Estimates for ideal, clean interfaces

With ML-predicted r2SCAN+rVV10, we obtain for a HfO₂(011) [Pbca]/CaNb₂O₄(010) [Pbcm] stack an interfacial work of separation of 2.24 J m-2.
With ML-predicted r2SCAN+rVV10, we obtain for a Tl(0001)/orthorhombic perovskite-type SrHfO₃(001) stack (remark: this method failed a lab check: a work of adhesion's change between two substrates) an interfacial work of separation of 0.62 J m-2.
With ML-predicted r2SCAN+rVV10, we obtain for a Ta₃B₂(110) [P4/mbm]/CaBr₂(010) [Pnnm] stack (remark: this method failed a lab check: work of separation) an interfacial work of separation of 0.94 J m-2.
Calculations on an Y₂BiO₂(101) [I4/mmm]/Pt₂Si(101) [I4/mmm] stack with ML-predicted r2SCAN+rVV10 yield an interfacial work of separation of 1.47 J m-2.
Calculations on P63/mmc La(0001) on R-3m SmSI(0001) with ML-predicted r2SCAN+rVV10 (remark: this method failed a lab check: work of separation) yield an interfacial work of separation of 0.9 J m-2.
With ML-predicted r2SCAN+rVV10, we obtain for a Ba₃P₂O₈(0001) [R3̄m]/MnF₂(101) [P4₂/mnm] stack an interfacial work of separation of 0.43 J m-2.
With ML-predicted r2SCAN+rVV10, we obtain for a ScPd₃(111) [Pm3̄m]/La₂O₂S(0001) [P3̄m1] stack (remark: this method failed a lab check: work of separation) an interfacial work of separation of 1.34 J m-2.
With ML-predicted r2SCAN+rVV10, we obtain for a Pt₂B(101̄0) [P6₃/mmc]/TaSb₂(201̄) [C2/m] stack an interfacial work of separation of 1.95 J m-2.
Calculations on a Pt₃Ge(101) [I4/mcm]/FeP₂(010) [Pnnm] stack with ML-predicted r2SCAN+rVV10 (remark: this method failed a lab check: work of separation) yield an interfacial work of separation of 2.86 J m-2.
Calculations on a Na₂Se(111) [Fm3̄m]/Cr₂O₃(011̄2) [R3̄c] stack with ML-predicted r2SCAN+rVV10 yield an interfacial work of separation of 0.68 J m-2.
Calculations on a NbRuSb(110) [F4̄3m]/InAs(110) [F4̄3m] stack with ML-predicted r2SCAN+rVV10 yield an interfacial work of separation of 2.09 J m-2.
With ML-predicted r2SCAN+rVV10, we obtain for C2/c YNbO4(22-1) on R-3 BiI3(0001) an interfacial work of separation of 0.32 J m-2.
With ML-predicted r2SCAN+rVV10, we obtain for a BeO(112̄0) [P6₃mc]/CdSe(101̄0) [P6₃mc] stack an interfacial work of separation of 0.27 J m-2.
With ML-predicted r2SCAN+rVV10, we obtain for an YB₄(110) [P4/mbm]/Pd₃Te₂(021) [Cmcm] stack an interfacial work of separation of 2.9 J m-2.
With ML-predicted r2SCAN+rVV10, we obtain for a ThNi₂(101̄0) [P6/mmm]/WTe₂(001) [Pmn2₁] stack an interfacial work of separation of 1.71 J m-2.
With ML-predicted r2SCAN+rVV10, we obtain for a NdB₆(111) [Pm3̄m]/Th(100) [Fm3̄m] stack an interfacial work of separation of 2.26 J m-2.
Calculations on a Pt₂B(0001) [P6₃/mmc]/InP(110) [F4̄3m] stack with ML-predicted r2SCAN+rVV10 (remark: this method failed a lab check: work of separation) yield an interfacial work of separation of 2.25 J m-2.
Calculations on R-3m Ti8C5(01-12) on Fm-3m ScS(100) with ML-predicted r2SCAN+rVV10 yield an interfacial work of separation of 1.42 J m-2.
With ML-predicted r2SCAN+rVV10, we obtain for a Gd₂BiO₂(001) [I4/mmm]/Fe₃O₄(110) [Fd3̄m] stack an interfacial work of separation of 2.95 J m-2.
With ML-predicted r2SCAN+rVV10, we obtain for a HfMo₂(100) [Fd3̄m]/TaRu(110) [P4/mmm] stack an interfacial work of separation of 5.13 J m-2.
Calculations on Pm-3m CuAu3(111) on Pm-3m LaSn3(111) with ML-predicted r2SCAN+rVV10 yield an interfacial work of separation of 1.97 J m-2.
Calculations on Fm-3m NiSi2(110) on Im-3m Fe(110) with ML-predicted r2SCAN+rVV10 yield an interfacial work of separation of 4.13 J m-2.
Calculations on a Pd₃S(001) [Cmcm]/Pb(100) [Fm3̄m] stack with ML-predicted r2SCAN+rVV10 yield an interfacial work of separation of 2.33 J m-2.
With ML-predicted r2SCAN+rVV10, we obtain for a BaSiO₃(001) [P2₁2₁2₁]/CdBr₂(0001) [P6₃mc] stack an interfacial work of separation of 0.26 J m-2.